ML estimates for possibly hypothetical materials (not calculations).

According to an ML model of a dielectric-dependent hybrid+SOC, the NaSb0.5Ta0.5O3/KTaO3 heterojunction, (001) orientation, at the in-plane lattice constant of AgNbO3 (remark: this method failed a lab check) has a valence band lineup (NaTa0.5Sb0.5O3 measured from KTaO3) of -0.33 eV.
According to ML-r2SCAN with HSE06's shift, amorphous Hf38Ta33Sc29 oxide (remark: a learned potential made the glass; this method failed a lab check) has an estimated Tauc gap energy ET of 4.96 eV.